Output of a DFT surrogate for possibly hypothetical materials (not simulated directly)

When Si/Hg0.375Mg0.625S on InP(110) is calculated with ML-HSE06 + SOC (remark: this method failed a lab check), the valence band offset of Si with respect to Hg0.375Mg0.625S is 1.43 eV.
When the Ga0.6875In0.3125As–Ga0.3125Al0.6875As heterointerface, strained to GaAs0.375P0.625 (110) is calculated with ML-HSE06 + SOC (remark: this method failed a lab check), the valence band offset of In0.3125Ga0.6875As with respect to Al0.6875Ga0.3125As is 0.56 eV.
When In0.5625Ga0.4375As0.875P0.125/AlAs on GaAs(110) is calculated with ML-HSE06 + SOC (remark: this method failed a lab check), the valence band offset of In0.5625Ga0.4375As0.875P0.125 with respect to AlAs is 0.74 eV.
We ran ML-HSE06 + SOC on the Ga0.6875In0.3125Sb–In0.75Al0.25As0.75Sb0.25 heterointerface, strained to InAs (001) (remark: this method failed a lab check) and found that its valence band offset of In0.3125Ga0.6875Sb with respect to In0.75Al0.25As0.75Sb0.25 is 0.61 eV.
When the Ga0.6875In0.3125P–Ga0.0625Al0.9375P heterointerface, strained to In0.5625Al0.4375P (001) is calculated with ML-HSE06 + SOC (remark: this method failed a lab check), the valence band offset of In0.3125Ga0.6875P with respect to Al0.9375Ga0.0625P is 0.41 eV.
We ran ML-HSE06 + SOC on the In0.6875Al0.3125As0.5P0.5–MgSe heterointerface, strained to InP (001) (remark: this method failed a lab check) and found that its valence band offset of In0.6875Al0.3125As0.5P0.5 with respect to MgSe is 1.53 eV.
When the InAs–GaSb0.3125P0.6875 heterointerface, strained to GaAs (001) is calculated with ML-HSE06 + SOC (remark: this method failed a lab check), the valence band offset of InAs with respect to GaP0.6875Sb0.3125 is 0.18 eV.
We ran ML-HSE06 + SOC on the Ga0.25Al0.75As–Cd0.125Zn0.875Se heterointerface, strained to ZnTe (001) (remark: this method failed a lab check) and found that its valence band offset of Al0.75Ga0.25As with respect to Zn0.875Cd0.125Se is 0.54 eV.
When In0.9375Ga0.0625As/In0.5Al0.5As0.5Sb0.5 on GaSb(001) is calculated with ML-HSE06 + SOC (remark: this method failed a lab check), the valence band offset of In0.9375Ga0.0625As with respect to In0.5Al0.5As0.5Sb0.5 is -0.10 eV.
When the Zn0.5Cd0.5S0.8125Te0.1875–Cd0.5Zn0.5Se heterointerface, strained to InP (001) is calculated with ML-HSE06 + SOC (remark: this method failed a lab check), the valence band offset of Zn0.5Cd0.5S0.8125Te0.1875 with respect to Zn0.5Cd0.5Se is 0.07 eV.
We ran ML-HSE06 + SOC on the Cd0.5Mg0.5S0.625Se0.375–Ga0.6875In0.3125As heterointerface, strained to InP (001) (remark: this method failed a lab check) and found that its valence band offset of Cd0.5Mg0.5S0.625Se0.375 with respect to In0.3125Ga0.6875As is -1.61 eV.
We ran ML-HSE06 + SOC on GaAs/In0.0625Ga0.9375As0.75P0.25 on InP(001) (remark: this method failed a lab check) and found that its valence band offset of GaAs with respect to In0.0625Ga0.9375As0.75P0.25 is 0.06 eV.